Estimates, from a fitted model

For each compound: ML-estimated refractive index; ML-estimated heat of formation [eV per atom]; ML-estimated bulk modulus [GPa]; ML-estimated atomic volume [Å³]
CaSO3: 1.68, -2.40, 57, 13.44
TeH8Cl6O2 [#225]: 1.71, -0.77, 11.9, 16.20
Sr3TiO4H2: 1.99, -2.49, 78, 13.87
Nd0.2Pr0.8Br3: 2.04, -2.29, 30.4, 30.2
GaClO: 1.80, -1.89, 31.6, 18.45
NaFeS2O6 [#33]: 1.64, -1.64, 42.6, 12.92
Ca3Se2MoO10: 1.85, -2.29, 58, 14.28
C3Cl7MoS2Te [#7]: 2.15, -0.34, 12.1, 24.1